Estimated by a model fitted to DFT

According to ML-r2SCAN+rVV10, MgAl2O4(110) covered by LiF(100) has a W_sep of 0.6 J/m².

At the ML-r2SCAN+rVV10 level, Al(001) on Ca-ended CaSnO3(010) (orthorhombic perovskite structure) (remark: this method failed a lab check: a work of adhesion's change between two substrates) shows a W_sep of 1.4 J/m².

According to ML-r2SCAN+rVV10, PdSb2(110) covered by Nb2B3(010) has a W_sep of 3.3 J/m².

At the ML-r2SCAN+rVV10 level, CuS2(100) covered by NdGa2(10-12) shows a W_sep of 2.9 J/m².

At the ML-r2SCAN+rVV10 level, Pm-3m SrTl(111) on P63/mmc Ti2AlN(0001) shows a W_sep of 2.6 J/m².

At the ML-r2SCAN+rVV10 level, FeRh(110) covered by TmAu(110) shows a W_sep of 3.1 J/m².

According to ML-r2SCAN+rVV10, HfH2(101) covered by Pd3Te2(110) has a W_sep of 2.2 J/m².

At the ML-r2SCAN+rVV10 level, Mo(110)/LiGaO2(010) (β-NaFeO2 type) (remark: this method failed a lab check: a work of adhesion's change between two substrates) shows a W_sep of 2.1 J/m².

According to ML-r2SCAN+rVV10, ScGe(001) covered by Ta2Ni(101) has a W_sep of 3.4 J/m².

According to ML-r2SCAN+rVV10, Mg2Sn(110) covered by NbP(001) (remark: this method failed a lab check: work of separation) has a W_sep of 2.5 J/m².

At the ML-r2SCAN+rVV10 level, In(101) covered by LaNi2(100) shows a W_sep of 2.4 J/m².

According to ML-r2SCAN+rVV10, Ga(010)/WB(112) (α-MoB type) (remark: this method has passed no lab check, and failed one on pairs that react) has a W_sep of 2.5 J/m².

According to ML-r2SCAN+rVV10, BaMg2Sb2(0001) covered by YGe(010) (remark: this method failed a lab check: work of separation) has a W_sep of 1.3 J/m².

According to ML-r2SCAN+rVV10, TaIr3(111) covered by Pd2Si(0001) has a W_sep of 4 J/m².

According to ML-r2SCAN+rVV10, P-6m2 TaN(10-10) on P6/mmm MgB2(10-11) has a W_sep of 2.4 J/m².

According to ML-r2SCAN+rVV10, Cmcm LaRh(010) on Fd-3m Si(110) (remark: this method failed a lab check: work of separation) has a W_sep of 2.2 J/m².

At the ML-r2SCAN+rVV10 level, Pnma BaCl2(001) on P21/c La2SiO5(10-1) shows a W_sep of 0.8 J/m².

According to ML-r2SCAN+rVV10, Al(111) covered by YB6(111) has a W_sep of 1.8 J/m².

According to ML-r2SCAN+rVV10, Ni(111) covered by Ti6O(0001) has a W_sep of 5.5 J/m².

At the ML-r2SCAN+rVV10 level, PrBr3(11-20) covered by ZrN(100) (remark: this method failed a lab check: work of separation) shows a W_sep of 0.6 J/m².

According to ML-r2SCAN+rVV10, Sn(101) covered by CuAu3(110) has a W_sep of 1.9 J/m².

At the ML-r2SCAN+rVV10 level, R-3 ZnSnF6(01-12) on Pnnm FeSe2(010) shows a W_sep of 0.6 J/m².

According to ML-r2SCAN+rVV10, Ag(111) on LiGaO2(010) (β-NaFeO2 structure) (remark: this method failed a lab check: a work of adhesion's change between two substrates) has a W_sep of 0.9 J/m².

At the ML-r2SCAN+rVV10 level, K2PdCl4(100) covered by Mg(10-10) (remark: this method failed a lab check: work of separation) shows a W_sep of 0.7 J/m².

According to ML-r2SCAN+rVV10, Cu3Au(110) covered by IrSi(010) has a W_sep of 3 J/m².

According to ML-r2SCAN+rVV10, RbHoS2(0001) covered by Nb6C5(110) (remark: this method failed a lab check: work of separation) has a W_sep of 0.6 J/m².

At the ML-r2SCAN+rVV10 level, Fm-3m Rh(111) on P4/mmm NbIr(101) shows a W_sep of 5.1 J/m².

At the ML-r2SCAN+rVV10 level, CaSc2O4(001) covered by La2BiO2(103) (remark: this method failed a lab check: work of separation) shows a W_sep of 1.3 J/m².

According to ML-r2SCAN+rVV10, monoclinic Ga2O3(100) covered by CsPbCl3(110) has a W_sep of 0.3 J/m².

According to ML-r2SCAN+rVV10, R-3m PdCoO2(0001) on I41/amd SrCu2O2(100) (remark: this method failed a lab check: work of separation) has a W_sep of 2.1 J/m².

According to ML-r2SCAN+rVV10, TbNiSb(110) covered by Mg2Si(110) has a W_sep of 1.9 J/m².

According to ML-r2SCAN+rVV10, Ag2O3(010) covered by Ta(100) (remark: this method failed a lab check: work of separation) has a W_sep of 9.7 J/m².